{"compound": "LiCdPS4", "space_group": "I-4", "system": "(100) surface plane", "method": "ML-r²SCAN", "ionization potential [eV]": 6.54}
{"compound": "W", "space_group": "Im-3m", "system": "dilute solid solution of indium", "method": "ML-r²SCAN", "solution enthalpy referenced to the pure solute element [eV]": 1.98}